Surrogate-model predictions

1. I4/mcm Mo5Si3(110) grown on Pa-3 MgTe2(100): ML-estimated r2SCAN+rVV10 (remark: this method failed a lab check: work of separation) work of separation 2.11 J/m²
2. R-3m PdCoO2(01-12) grown on Pm-3m RbAu(110): ML-estimated r2SCAN+rVV10 (remark: this method failed a lab check: work of separation) work of separation 0.99 J/m²
3. I-4 Zr3Te(101) grown on P-3m1 Sc2C(0001): ML-estimated r2SCAN+rVV10 work of separation 2.23 J/m²
4. Fm-3m CaF2(111) grown on Fm-3m K2PdCl6(111): ML-estimated r2SCAN+rVV10 work of separation 0.38 J/m²